Rough figures, taken from calculations and perturbed at random

Formula & Symmetry & System & Functional & Pairing energy (Ta(Hf)′ + Y(Hf)′ ⇌ (Ta(Hf)–Y(Hf))′′, energy cost of separating the pair) [eV] \\
\hline
monoclinic HfO₂ & P2₁/c, monoclinic & tantalum–yttrium complex (Ta(Hf)–Y(Hf)) & approximate HSE & 0.05 \\